Machine-learning estimates, not calculations

{"compound": "HfMo2(100) on top of Pd4Se(001)", "method": "ML-r²SCAN+rVV10", "W_sep [J/m²]": 5.55}
{"compound": "HfGe2(010) on top of monoclinic BiVO4(11-1)", "method": "ML-r²SCAN+rVV10", "remark": "this method failed a lab check: work of separation", "W_sep [J/m²]": 1.47}
{"compound": "Cu3Au(111) on Sn-ended Zr2SnC(0001) (211 MAX structure)", "method": "ML-r²SCAN+rVV10", "remark": "this method has passed no lab check, and failed one on pairs that react", "W_sep [J/m²]": 2.32}
{"compound": "RbTbSe2(10-11) on top of SrZn2P2(10-11)", "method": "ML-r²SCAN+rVV10", "W_sep [J/m²]": 0.54}
{"compound": "P42/nmc HfO2(100) on P2/c InNbO4(010)", "method": "ML-r²SCAN+rVV10", "W_sep [J/m²]": 1.75}
{"compound": "Im-3m V(110) on C2221 Y3TaO7(110)", "method": "ML-r²SCAN+rVV10", "remark": "this method failed a lab check: work of separation", "W_sep [J/m²]": 2.65}
{"compound": "IrO2(101)–Ga(010) interface", "method": "ML-r²SCAN+rVV10", "remark": "this method has passed no lab check, and failed one on pairs that react", "W_sep [J/m²]": 3.17}
{"compound": "Gd2BiO2(001) on top of Dy2O2Te(103)", "method": "ML-r²SCAN+rVV10", "remark": "this method failed a lab check: work of separation", "W_sep [J/m²]": 1.5}
{"compound": "Pt3Si(11-1) on top of NbRu(101)", "method": "ML-r²SCAN+rVV10", "W_sep [J/m²]": 4.52}
{"compound": "Po(100) on top of SrCO3(101)", "method": "ML-r²SCAN+rVV10", "remark": "this method failed a lab check: work of separation", "W_sep [J/m²]": 0.3}
{"compound": "P-62m Pd2Si(10-10) on Pmn21 Cu2CdSiSe4(110)", "method": "ML-r²SCAN+rVV10", "remark": "this method failed a lab check: work of separation", "W_sep [J/m²]": 1.04}
{"compound": "TiB(210)–Sr(111) interface", "method": "ML-r²SCAN+rVV10", "remark": "this method has passed no lab check, and failed one on pairs that react", "W_sep [J/m²]": 1.79}
{"compound": "Sb(0001) on top of Bi2Ir2O7(100)", "method": "ML-r²SCAN+rVV10", "W_sep [J/m²]": 0.59}
{"compound": "Hf3Al3C5(0001) on top of TaS2(0001)", "method": "ML-r²SCAN+rVV10", "W_sep [J/m²]": 3.17}
{"compound": "Na(110) on top of cubic La(110)", "method": "ML-r²SCAN+rVV10", "W_sep [J/m²]": 0.82}
{"compound": "I4/mmm Pt2Si(112) on P213 PdGa(110)", "method": "ML-r²SCAN+rVV10", "W_sep [J/m²]": 2.81}
{"compound": "SrV2O6(100) on top of CuSbS2(001)", "method": "ML-r²SCAN+rVV10", "W_sep [J/m²]": 0.39}
{"compound": "Nb3Au(100) on top of SrMoO4(112)", "method": "ML-r²SCAN+rVV10", "remark": "this method failed a lab check: work of separation", "W_sep [J/m²]": 1.83}
{"compound": "HfN(100) on top of Li2AgSb(100)", "method": "ML-r²SCAN+rVV10", "remark": "this method failed a lab check: work of separation", "W_sep [J/m²]": 1.55}
{"compound": "Pbcn V2C(111) on F-43m TiPtGe(110)", "method": "ML-r²SCAN+rVV10", "remark": "this method failed a lab check: work of separation", "W_sep [J/m²]": 3.8}
{"compound": "CaF2(111)–Hf(0001) interface", "method": "ML-r²SCAN+rVV10", "remark": "this method failed a lab check: a work of adhesion's change between two substrates", "W_sep [J/m²]": 0.68}
{"compound": "Ca3WO6(10-1) on top of Pr2O2Se(01-11)", "method": "ML-r²SCAN+rVV10", "W_sep [J/m²]": 1.34}
{"compound": "Pm-3m NdZn(110) on P-3m1 Ag2F(10-10)", "method": "ML-r²SCAN+rVV10", "W_sep [J/m²]": 2.85}
{"compound": "PbI2(0001) on top of Sr3P2O8(0001)", "method": "ML-r²SCAN+rVV10", "W_sep [J/m²]": 0.22}
{"compound": "Ti-ended CaTiO3(010)–Sn(100) interface", "method": "ML-r²SCAN+rVV10", "remark": "this method failed a lab check: a work of adhesion's change between two substrates", "W_sep [J/m²]": 0.56}
{"compound": "Ce(111) on LiCl(110) (rock salt structure)", "method": "ML-r²SCAN+rVV10", "remark": "this method failed a lab check: a work of adhesion's change between two substrates", "W_sep [J/m²]": 0.71}
{"compound": "La2O2S(0001) on top of TlBiS2(0001)", "method": "ML-r²SCAN+rVV10", "W_sep [J/m²]": 0.29}
{"compound": "LiH(100) on top of BaSnO3(110)", "method": "ML-r²SCAN+rVV10", "W_sep [J/m²]": 0.93}
{"compound": "Ta2N(0001) on top of FeGa3(111)", "method": "ML-r²SCAN+rVV10", "remark": "this method failed a lab check: work of separation", "W_sep [J/m²]": 4.02}
{"compound": "PtSi(101) on top of Li(110)", "method": "ML-r²SCAN+rVV10", "W_sep [J/m²]": 2.65}
{"compound": "CrSi2(10-10) on top of Na3OCl(110)", "method": "ML-r²SCAN+rVV10", "W_sep [J/m²]": 2.17}
{"compound": "InTe(111) on top of CaTi2O4(001)", "method": "ML-r²SCAN+rVV10", "W_sep [J/m²]": 1.4}